Estimated by a model fitted to DFT

ML-r2SCAN run on SiC (P63mc), Ta migration by the interstitial mechanism, 4H, charge -1 finished: hopping barrier for long-range diffusion = 2.21 eV